β-NaAlO<sub>2</sub>; ML-DFT-r2SCAN; mean phonon frequency: 413 cm-1
Co<sub>3</sub>Y<sub>3</sub>Sn<sub>4</sub> (Im-3m, No. 229); ML-DFT-r2SCAN; mean phonon frequency: 136 cm-1
Ca2Y3TeSe4 (I-43m); ML-DFT-r2SCAN; mean phonon frequency: 135 cm-1
KNaLi6O4 (C2); ML-DFT-r2SCAN; mean phonon frequency: 377 cm-1
Pr2BiNiO6 (P21/c); ML-r2SCAN+U; mean phonon frequency: 266 cm-1
BaP (P-62m, No. 189); ML-DFT-r2SCAN; mean phonon frequency: 145 cm-1
Sr<sub>2</sub>MgRe<sub>2</sub>H<sub>8</sub>N<sub>8</sub> (Pm, No. 6); ML-DFT-r2SCAN; mean phonon frequency: 867 cm-1
ordered ZnSb<sub>0.5</sub>As<sub>1.5</sub> (Cmc2<sub>1</sub>, No. 36); ML-DFT-r2SCAN; mean phonon frequency: 156 cm-1
RbDyZnTe3 (Cmcm); ML-r2SCAN+rVV10; mean phonon frequency: 98 cm-1
NaGaO<sub>2</sub> (R-3m, No. 166); ML-DFT-r2SCAN; mean phonon frequency: 340 cm-1
Sr<sub>2</sub>SiO<sub>4</sub> (Pnma, No. 62); ML-DFT-r2SCAN; mean phonon frequency: 379 cm-1
Lu<sub>2</sub>Zr<sub>2</sub>O<sub>7</sub> (C2/m, No. 12); ML-DFT-r2SCAN; mean phonon frequency: 334 cm-1
K<sub>2</sub>Sc<sub>2</sub>GeS<sub>6</sub> (C2/m, No. 12); ML-r2SCAN+rVV10; mean phonon frequency: 202 cm-1
Rb4PbF6 (Pm); ML-r2SCAN+rVV10; mean phonon frequency: 139 cm-1
CaZrSi<sub>3</sub>O<sub>9</sub> (P-6c2, No. 188); ML-DFT-r2SCAN; mean phonon frequency: 484 cm-1
cubic perovskite LaGaO<sub>3</sub>; ML-DFT-r2SCAN; mean phonon frequency: 310 cm-1
Rb<sub>5</sub>BaGa<sub>3</sub>H<sub>13</sub> (P-1, No. 2); ML-DFT-r2SCAN; mean phonon frequency: 554 cm-1
Sc<sub>3</sub>Ni<sub>4</sub>Si<sub>2</sub> (C2/m, No. 12); ML-DFT-r2SCAN; mean phonon frequency: 214 cm-1
MnRh3Se8 (C2/c); ML-r2SCAN+rVV10; mean phonon frequency: 167 cm-1
Y5AgSe4 (C2/m); ML-DFT-r2SCAN; mean phonon frequency: 134 cm-1
K<sub>2</sub>LaP<sub>2</sub>S<sub>7</sub> (P2<sub>1</sub>/c, No. 14); ML-r2SCAN+rVV10; mean phonon frequency: 232 cm-1
BaGe<sub>4</sub>O<sub>9</sub> (P-6c2, No. 188); ML-DFT-r2SCAN; mean phonon frequency: 405 cm-1
DyGa<sub>2</sub>In (Fm-3m, No. 225); ML-DFT-r2SCAN; mean phonon frequency: 109 cm-1
InCrF<sub>3</sub> (P-1, No. 2); ML-r2SCAN+U; mean phonon frequency: 222 cm-1
FeO(OH)·H<sub>2</sub>O (Cmc2<sub>1</sub>, No. 36); ML-DFT-r2SCAN; mean phonon frequency: 924 cm-1
Ca<sub>3</sub>Ni<sub>2</sub>H<sub>4</sub>C<sub>4</sub>N<sub>2</sub> (C2/m, No. 12); ML-DFT-r2SCAN; mean phonon frequency: 675 cm-1
SiSnBi<sub>2</sub>P<sub>2</sub> (P2<sub>1</sub>/c, No. 14); ML-DFT-r2SCAN; mean phonon frequency: 176 cm-1
Cs<sub>9</sub>Dy<sub>6</sub>Ga<sub>2</sub>Br<sub>27</sub>Cl<sub>6</sub> (P-1, No. 2); ML-r2SCAN+rVV10; mean phonon frequency: 101 cm-1
Cs<sub>2</sub>MnMo<sub>2</sub>O<sub>6</sub>Br<sub>2</sub> (Cc, No. 9); ML-r2SCAN+U; mean phonon frequency: 274 cm-1
KBi<sub>2</sub>NbO<sub>6</sub> (C2/m, No. 12); ML-DFT-r2SCAN; mean phonon frequency: 289 cm-1
CdCa(PO4)F (I4/mmm); ML-DFT-r2SCAN; mean phonon frequency: 401 cm-1
Ca<sub>2</sub>MgNi<sub>2</sub> (Immm, No. 71); ML-DFT-r2SCAN; mean phonon frequency: 161 cm-1